Estimated by a model fitted to DFT

We ran ML-predicted HSE on a pair made of a P-on-S substitution and a P-on-S substitution in zinc-blende ZnS (remark: shallow levels aren't counted) and found that its E(+/0) - E_VBM is 0.48 eV. When interstitial Te (Te(i)) diffusion in zinc-blende indium phosphide (q=0) is calculated with ML-r²SCAN, the migration barrier is 0.91 eV. When a pair made of a C interstitial defect and a Ca-on-In substitution in bixbyite indium oxide is calculated with estimated HSE, the Eb (isolated defects minus complex) for (Ca(In)–C(i)) (q = +3) from Ca(In) (q = -1) + C(i) (q = +4) is 2.59 eV. When a pair made of a Mn interstitial defect and a Hf-on-Sn substitution in alpha-tin monoxide (space group No. 129) is calculated with estimated HSE, the Eb (isolated defects minus complex) for (Hf(Sn)–Mn(i)) (q = +3) from Hf(Sn) (q = 0) + Mn(i) (q = +3) is 0.23 eV. When a pair made of a Te-on-N substitution and a Si-on-Al substitution in 2H-aluminum nitride is calculated with ML-HSE, the Eb (isolated defects minus complex) for neutral pair from neutral constituents is 1.97 eV. We ran ML-predicted r²SCAN on interstitial Mo (Mo(i)) diffusion in anatase titanium dioxide (q=+4) and found that its migration barrier is 1.63 eV. We ran surrogate HSE on diffusion of Te-site As via Te vacancies in zinc-blende ZnTe (q=+1) and found that its migration barrier is 1.55 eV. We ran ML-predicted HSE on a pair made of a Cu interstitial defect and a Si-on-Zr substitution in ordered Hf0.5Zr0.5O2 (space group No. 7) (modeled as an ordered alloy) and found that its Eb (isolated defects minus complex) for (Si(Zr)–Cu(i)) (q = -1) from Si(Zr) (q = 0) + Cu(i) (q = -1) is 1.43 eV. We ran ML-estimated HSE on a pair made of a Hf-on-Al substitution and a Fe-on-Al substitution in α-alumina and found that its Eb (isolated defects minus complex) for neutral pair from neutral constituents is 3.53 eV. When Fe on Ga's site next to interstitial Ga in InGaZnO4 (space group P2/m) (an ordered alloy) is calculated with ML-estimated HSE (remark: shallow levels aren't counted), the E_CBM - E(2+/0) is 0.11 eV. We ran ML-r²SCAN on diffusion of Ga-site W via Ga vacancies in zinc-blende gallium antimonide (q=0) and found that its migration barrier is 2 eV. We ran ML-HSE on a pair made of a Cl-on-Si substitution and an As-on-C substitution in 3C-silicon carbide (space group No. 216) and found that its Eb (isolated defects minus complex) for (As(C)–Cl(Si)) (q = +3) from As(C) (q = +1) + Cl(Si) (q = +2) is -0.5 eV. We ran estimated HSE on a pair made of a Ni interstitial defect and a Si-on-Cu substitution in Cu2O (cuprous oxide) (space group No. 224) and found that its Eb (isolated defects minus complex) for (Si(Cu)–Ni(i)) (q = -1) from Si(Cu) (q = -1) + Ni(i) (q = 0) is 0.68 eV. We ran estimated HSE on a pair made of a Na interstitial defect and substitutional Pd in diamond-cubic germanium (remark: shallow levels aren't counted) and found that its E(0/−) - E_VBM is 0.4 eV. When a pair made of a Cr interstitial defect and substitutional Bi in diamond cubic silicon is calculated with estimated HSE, the Eb (isolated defects minus complex) for (Bi(Si)–Cr(i)) (q = +1) from Bi(Si) (q = 0) + Cr(i) (q = +1) is 0.26 eV. When Cl on Se's site next to Ge on W's site in 2H-WSe2 (space group P63/mmc) is calculated with estimated HSE, the Eb (isolated defects minus complex) for Fermi level at the conduction band minimum is 1.1 eV.